Estimates, from a fitted model

Columns: ML-estimated Young's modulus [GPa]; ML-estimated formation enthalpy [eV/atom]; ML-estimated shear modulus [GPa]
Ti2GaBr: 110 -0.79 42.9
In4Zr5Hg0.8C0.2: 140 -0.48 54
Ti0.38Nb0.477Zr0.053V0.09C: 480 -0.80 199
GdMn3: 120 -0.14 46.8
Ta0.82Nb0.18N: 535 -1.24 231
Nd0.06Sm1.94Zr2O7: 220 -3.82 88
Zr0.22Cr2.78: 240 0.05 94
SrPr2NiMoO8: 170 -2.83 66
NaB3Rb4O7: 42 -2.37 16.4
Hg2ZnSe3: 50 -0.42 18.8
La1.7B0.3O3: 120 -3.65 46.8
Sn2B6O11: 170 -2.36 73
Ho0.03Tm1.97O3: 180 -3.93 69
Ti0.5Sc0.5: 90 -0.08 34.5
Zr2.2Ni2Sn0.8: 180 -0.62 63
Sr3Sn2Te7: 34 -1.04 13.2
ordered Hf0.8Ti0.2C (Fm-3m): 440 -1.06 189
Pr9Si6Co2MoC4: 130 -0.63 51
Ba2Co3Sb3Se7: 54 -0.80 20.8
ScP3: 130 -0.82 53
Nb2AsB0.04C0.96: 310 -0.74 124
Ca0.87Eu0.13B6: 220 -0.46 92
Li0.9Na0.1: 9 -0.01 3.83
In3B3H20N3: 17 -0.11 6.9
La0.9Nd0.1: 38 -0.05 15.0
BaSn6AsP: 57 -0.35 22.2
Ti0.2Ta0.8C: 524 -0.82 224
PrCu2.2Si1.5Ge0.5: 160 -0.56 66
Ti0.05V0.95C: 440 -0.54 197
Ti2CdP: 170 -0.79 64
DyCoSb: 130 -0.75 51
KCr4O8: 170 -2.22 67